## Zr5Te6 (space group C2/m)
ML-DFT-r2SCAN results
bulk modulus: 67 GPa

## La₂ZnGe (space group #11)
ML-DFT-r2SCAN results
bulk modulus: 53 GPa

## C12H18O7 (space group P-1)
ML-r2SCAN+rVV10 results
bulk modulus: 14.5 GPa

## Mn₃Ru₄PdAgIn₃ (space group #119)
ML-DFT-r2SCAN results
bulk modulus: 157 GPa

## Be₆Nb₄Al₂FePd₃ (space group #85)
ML-DFT-r2SCAN results
bulk modulus: 164 GPa

## MnFeGeSi2 (space group Amm2)
ML-DFT-r2SCAN results
bulk modulus: 161 GPa

## Sr₂MgPt₂ (space group #156)
ML-DFT-r2SCAN results
bulk modulus: 49.4 GPa

## Co2Au7 (space group Pnnm)
ML-DFT-r2SCAN results
bulk modulus: 145 GPa

## SrIr12B6 (space group R-3m)
ML-DFT-r2SCAN results
bulk modulus: 266 GPa

## Y₃HfAs (space group #221)
ML-DFT-r2SCAN results
bulk modulus: 66 GPa

## Pt9Sn2Ge (space group P4/mmm)
ML-DFT-r2SCAN results
bulk modulus: 224 GPa

## HfMgSi₃W₂N₁₀ (space group #194)
ML-DFT-r2SCAN results
bulk modulus: 166 GPa

## Na₃GaBi₂ (space group #14)
ML-r2SCAN+rVV10 results
bulk modulus: 21.6 GPa

## Cs₃LiSe₂S (space group #194)
ML-r2SCAN+rVV10 results
bulk modulus: 17.6 GPa

## Sc₆Bi₃Sb₂Te (space group #12)
ML-r2SCAN+rVV10 results
bulk modulus: 68 GPa

## ZnW₃O₈ (space group #12)
ML-r2SCAN+U results
bulk modulus: 208 GPa